Properties predicted by machine learning for possibly hypothetical materials (not first-principles results):

ML-r²SCAN+rVV10 run on PdSe2 (P-3m1), neutral Se vacancy, Se-rich finished: ΔE_f = 1.46 eV
ML-r2SCAN meta-GGA run on AgK3CO3 (P6_3/mmc), neutral vacant O site (VO), O-rich finished: ΔE_f = 4.91 eV
ML-r2SCAN meta-GGA run on Ba2NiAu intermetallic (Amm2), neutral vacant Ni site (VNi), Ni-rich finished: ΔE_f = -0.17 eV
ML-r2SCAN meta-GGA run on SnAl4In2ZnN8 (P-4), neutral vacant N site (VN), N-rich finished: ΔE_f = 2.53 eV
ML-r2SCAN meta-GGA run on Ag5TeO5 (C2/m), neutral O vacancy, O-rich finished: ΔE_f = 1.32 eV
ML-r2SCAN meta-GGA run on barium strontium titanium oxide Ba3SrTi4O12 (I4mm), neutral vacant Ba site (VBa), Ba-rich finished: ΔE_f = 9.30 eV
ML-r2SCAN meta-GGA run on niobium telluride Nb5Te4 (I4/m), neutral vacant Nb site (VNb), Nb-rich finished: ΔE_f = 0.50 eV
ML-r2SCAN meta-GGA run on nickel tin sulfide NiSnS (P2_13), neutral vacant S site (VS), S-rich finished: ΔE_f = 2.51 eV
ML-r2SCAN meta-GGA run on nickel gold antimonide Ni3Au3Sb2 (R-3m), neutral vacant Au site (VAu), Au-rich finished: ΔE_f = 0.03 eV
ML-r2SCAN meta-GGA run on calcium oxide Ca6O13 (C2/m), neutral vacant O site (VO), O-rich finished: ΔE_f = 0.17 eV
ML-r2SCAN meta-GGA run on thallium palladium oxide Tl2PdO5 (Cmc2_1), neutral vacant Pd site (VPd), Pd-rich finished: ΔE_f = 5.16 eV
ML-r2SCAN meta-GGA run on aluminum tin tantalum oxide AlSnTaO6 (P-31c), neutral vacant Ta site (VTa), Ta-rich finished: ΔE_f = 16.49 eV